{"compound": "C12H17N3O3", "space_group": "P-1", "system": "(001) surface, from the bulk band edges", "method": "ML-HSE06", "valence band maximum below the vacuum level [eV]": 5.74}
{"compound": "Si/Ge0.9375Sn0.0625 on Ge(110)", "method": "ML-HSE06+SOC", "remark": "this method failed a lab check", "conduction band lineup (second layer measured from the first layer) [eV]": 0.36}
{"compound": "Ca15La9ZrMn3Ag2S32", "space_group": "Pmm2", "method": "ML-r2SCAN", "Drude plasma energy ħΩ_p [eV]": 1.02}
{"compound": "AlN(10-10) contacted by Ti2Ga", "method": "ML-r2SCAN", "interface energy per unit area [J/m^2]": 1.78}
{"compound": "NaLi2As", "space_group": "Pnma", "method": "ML-r2SCAN+rVV10", "remark": "without LO-TO splitting", "highest Γ-point phonon frequency [cm⁻¹]": 427}
{"compound": "AgBi8Sc7(BO3)16", "space_group": "P-1", "method": "ML-r2SCAN", "estimated band gap [eV]": 0.69}
{"compound": "AlHf4N2S", "space_group": "R-3m", "method": "ML-r2SCAN", "Drude plasma energy ħΩ_p [eV]": 3.67}
{"compound": "P impurity in HCP Co at T = 650 K", "method": "ML-r2SCAN", "free energy of grain boundary segregation [eV]": -0.78}
{"compound": "LaPt2In2", "space_group": "P21/m", "method": "ML-r2SCAN", "shear elastic modulus [GPa]": 21.6}
{"compound": "cubic SrO(100) on top of SnSe(100) [Pnma]", "method": "ML-r2SCAN+rVV10 with HSE06 band edges", "valence band lineup (film measured from the substrate) [eV]": -1.85}
{"compound": "Nb2O5-TiO2-ZnO-ZrO2 glass (32.5 mol% Nb2O5, 17.2 mol% ZnO and 14.6 mol% ZrO2, balance TiO2)", "method": "ML-r2SCAN+rVV10", "remark": "a learned potential made the glass", "density (d) [g/cm^3]": 4.59}
{"compound": "amorphous SiO2/HfO2 interface modified by an oxide layer of 50 at.% Ba and 50 at.% Te on a cation basis", "method": "ML-r2SCAN", "remark": "a learned potential made the glass; this method failed a lab check; the HfO2 is largely crystalline", "threshold voltage shift [V]": -1.040}